1L-PtSe2 contacted by Al(100)
functional: ML-r²SCAN+rVV10 with HSE06 band edges
remark: this method failed a lab check
ΦBn: 0.9 eV

monolayer SnO on CoSi2(111)
functional: ML-r²SCAN+rVV10 with HSE06 band edges
remark: this method failed a lab check
ΦBn: 1.6 eV

1L-SnSe2 contacted by Sn(100)
functional: ML-r²SCAN+rVV10 with HSE06 band edges
remark: this method failed a lab check
ΦBn: 0.1 eV

1L-InSe contacted by Ni(100)
functional: ML-r²SCAN+rVV10 with HSE06 band edges
remark: this method failed a lab check
ΦBn: 0.6 eV

monolayer SnS on CoSi2(111)
functional: ML-r²SCAN+rVV10 with HSE06 band edges
remark: this method failed a lab check
ΦBn: 1.3 eV

1L-arsenene contacted by Mo(111)
functional: ML-r²SCAN+rVV10 with HSE06 band edges
remark: this method failed a lab check
ΦBn: 1.1 eV

1L-PdSe2 contacted by CoSi2(111)
functional: ML-r²SCAN+rVV10 with HSE06 band edges
remark: this method failed a lab check
ΦBn: 1.0 eV

1L-Bi2Se3 contacted by NiAl(110)
functional: ML-r²SCAN+rVV10 with HSE06 band edges
remark: this method failed a lab check
ΦBn: -0.7 eV

1L-SnO contacted by ZrC(100)
functional: ML-r²SCAN+rVV10 with HSE06 band edges
remark: this method failed a lab check
ΦBn: 1.8 eV

1L-MoS2 contacted by graphite
functional: ML-r²SCAN+rVV10 with HSE06 band edges
remark: this method failed a lab check
ΦBn: 0.4 eV

1L-Bi2Te3 contacted by NbSe2
functional: ML-r²SCAN+rVV10 with HSE06 band edges
remark: this method failed a lab check
ΦBn: 0.4 eV

monolayer SnO on 1T-TaSe2
functional: ML-r²SCAN+rVV10 with HSE06 band edges
remark: this method failed a lab check
ΦBn: 2.7 eV

monolayer WSSe (Se side down) on Mo(110)
functional: ML-r²SCAN+rVV10 with HSE06 band edges
remark: this method failed a lab check
ΦBn: 0.9 eV

1L-WSe2 contacted by Ru(10-10)
functional: ML-r²SCAN+rVV10 with HSE06 band edges
remark: this method failed a lab check
ΦBn: 0.9 eV

1L-SnS2 contacted by Tl(0001)
functional: ML-r²SCAN+rVV10 with HSE06 band edges
remark: this method failed a lab check
ΦBn: 0.2 eV

monolayer SnSe2 on Tl(10-10)
functional: ML-r²SCAN+rVV10 with HSE06 band edges
remark: this method failed a lab check
ΦBn: 0.1 eV

1L-HfSe2 contacted by Co(10-10)
functional: ML-r²SCAN+rVV10 with HSE06 band edges
remark: this method failed a lab check
ΦBn: 0.2 eV

1L-GaS contacted by Ta2Se
functional: ML-r²SCAN+rVV10 with HSE06 band edges
remark: this method failed a lab check
ΦBn: 0.4 eV

1L-MoSSe (S side down) contacted by Mo(111)
functional: ML-r²SCAN+rVV10 with HSE06 band edges
remark: this method failed a lab check
ΦBn: 0.7 eV

1L-ZrNCl contacted by Zn(10-10)
functional: ML-r²SCAN+rVV10 with HSE06 band edges
remark: this method failed a lab check
ΦBn: 0.2 eV

monolayer MoTe2 on NbS2
functional: ML-r²SCAN+rVV10 with HSE06 band edges
remark: this method failed a lab check
ΦBn: 1.4 eV

1L-α-In2Se3 (octahedral In down) contacted by Al(100)
functional: ML-r²SCAN+rVV10 with HSE06 band edges
remark: this method failed a lab check
ΦBn: 0.0 eV

1L-ZrS3 contacted by ZrSiSe
functional: ML-r²SCAN+rVV10 with HSE06 band edges
remark: this method failed a lab check
ΦBn: 0.3 eV

1L-GaSe contacted by Ru(11-20)
functional: ML-r²SCAN+rVV10 with HSE06 band edges
remark: this method failed a lab check
ΦBn: 1.0 eV